Output of a DFT surrogate for real and hypothetical materials (not first-principles results).

We ran ML-r²SCAN on copper dissolved at low concentration in molybdenum and found that its heat of solution with respect to the pure elemental solute is 1.12 eV. When tantalum dissolved at low concentration in nickel is calculated with ML-r²SCAN, the heat of solution with respect to the pure elemental solute is -0.98 eV.